These calculated values have been blurred a little, so none is exact

Q: What does approximate HSE06 give for C replacing a N atom next to a Si atom occupying a B site in c-BN?
A: The (+1/0) level measured from the valence band maximum is 0.19 eV.